formula  space group  case  functional  lattice thermal conductivity without isotope scattering [W m-1 K-1]
LaYBe$_2$O$_5$  P3  at T = 300 K  ML-r²SCAN  3.2